These calculated values have been blurred a little, so none is exact

bulk hexagonal BN, C_B-O_N pair by approximate HSE06 → +2/+1 thermodynamic level (from VBM) 1.46 eV
cubic Y2O3 [Ia-3], N_O substitution by approximate HSE06 → ε(+2/0) referenced to the valence band edge 1.49 eV
baddeleyite-type HfO2, interstitial Cu by approximate HSE06 → +1/-1 thermodynamic level (from VBM) 4.56 eV
hexagonal La2O3, nearest-neighbour configuration of Hf at a site normally held by La and Hf at a site normally held by La by approximate HSE06 → +2/0 level relative to the VBM 4.48 eV